# ML estimates for known or invented materials (not first-principles results)

With ML-r2SCAN+rVV10, we obtain for hexagonal BN(0001)/rhombohedral Al2O3(0001) (remark: this method failed a lab check) an ideal work of separation of 0.51 J m⁻².